Machine-learning estimates, not calculations

cubic PbSe(100) covered by cubic MgCu2(100); ML-estimated r²SCAN+rVV10 (remark: this method failed a lab check: work of separation); W_sep 1.19 J m⁻²
cubic SiC2N4(100) covered by cubic RuGe(100); ML-estimated r²SCAN+rVV10; W_sep 1.15 J m⁻²
cubic ZnSe(111)B covered by tetragonal CoPt(101); ML-estimated r²SCAN+rVV10 (remark: this method failed a lab check: work of separation); W_sep 1.31 J m⁻²
cubic PbSe(100) covered by hexagonal Ru(10-10); ML-estimated r²SCAN+rVV10 (remark: this method failed a lab check: work of separation); W_sep 2.21 J m⁻²